Machine-learning estimates, not calculations

We ran surrogate DFT-HSE06 on a defect pair of a substitutional gallium impurity at the silicon site and an oxygen-on-nitrogen antisite in sinoite (Si2N2O) and found that its binding energy (positive if they attract) (Ga_Si(0) + O_N(+1) → Ga_Si–O_N(+1)) is 0.8 eV. We ran estimated DFT-HSE06 on a defect pair of a substitutional fluorine impurity at the oxygen site and a substitutional antimony impurity at the zinc site in ZnO and found that its binding energy (positive if they attract) (between neutral defects) is 0.24 eV. When a defect pair of a substitutional phosphorus impurity at the oxygen site and a missing oxygen atom in monoclinic HfO2 in P2_1/c is calculated with ML-DFT-HSE06, the binding energy (positive if they attract) (P_O(-1) + v_O(0) → P_O–v_O(-1)) is 0.43 eV. We ran estimated DFT-HSE06 on P on O's site next to interstitial Cr in monoclinic ZrO2 in P21/c and found that its binding energy (positive if they attract) (between neutral defects) is 2.47 eV. We ran ML-estimated DFT-HSE06 on Na on Si's site next to interstitial N in diamond cubic Si in Fd-3m and found that its binding energy (positive if they attract) (Na_Si(-1) + N_i(0) → Na_Si–N_i(-1)) is 1.49 eV. We ran surrogate DFT-HSE06 on a defect pair of a substitutional rhenium impurity at the silicon site and a substitutional vanadium impurity at the silicon site in zinc blende SiGe in F-43m (ordered arrangement of the alloy atoms) and found that its binding energy (positive if they attract) (Fermi level at the valence band's top) is 0.08 eV. We ran estimated DFT-HSE06 on a defect pair of a substitutional calcium impurity at the germanium site and a missing germanium atom in tetragonal GeO2 and found that its binding energy (positive if they attract) (Ca_Ge(0) + v_Ge(0) → Ca_Ge–v_Ge(0)) is 2.66 eV. We ran estimated DFT-HSE06 on Cl on C's site next to F on C's site in 4H-SiC in P63mc and found that its binding energy (positive if they attract) (Fermi level at the valence band's top) is -2.36 eV. When Ga on Mo's site next to O on S's site in 2H-MoS2 in P63/mmc is calculated with ML-predicted DFT-HSE06, the binding energy (positive if they attract) (Ga_Mo(0) + O_S(0) → Ga_Mo–O_S(0)) is 0.31 eV. When a defect pair of a substitutional fluorine impurity at the phosphorus site and a missing phosphorus atom in InP is calculated with ML-estimated DFT-HSE06, the binding energy (positive if they attract) (F_P(0) + v_P(+1) → F_P–v_P(+1)) is 0.94 eV. We ran ML-estimated DFT-HSE06 on a magnesium–oxygen divacancy in MgO and found that its binding energy (positive if they attract) (between neutral defects) is 7.04 eV. We ran estimated DFT-HSE06 on a defect pair of a substitutional strontium impurity at the gallium site and a substitutional tantalum impurity at the gallium site in monoclinic Ga2O3 and found that its binding energy (positive if they attract) (Fermi level at the conduction band's bottom) is 0.16 eV. When a defect pair of a substitutional rhenium impurity at the beryllium site and a sodium interstitial defect in alpha-BeO is calculated with ML-predicted DFT-HSE06, the binding energy (positive if they attract) (Re_Be(-1) + Na_i(-1) → Re_Be–Na_i(-2)) is 2.7 eV. We ran ML-predicted DFT-HSE06 on In on Al's site next to Y on Al's site in α-Al2O3 in R-3c and found that its binding energy (positive if they attract) (between neutral defects) is 0.05 eV. When a defect pair of a substitutional oxygen impurity at the fluorine site and a substitutional zirconium impurity at the calcium site in fluorite CaF2 is calculated with ML-DFT-HSE06, the binding energy (positive if they attract) (O_F(-1) + Zr_Ca(+1) → O_F–Zr_Ca(0)) is 1.12 eV. We ran surrogate DFT-HSE06 on a defect pair of a substitutional copper impurity at the silicon site and a substitutional zinc impurity at the silicon site in HfSiO4 in I4_1/amd and found that its binding energy (positive if they attract) (Cu_Si(0) + Zn_Si(0) → Cu_Si–Zn_Si(0)) is 0.77 eV.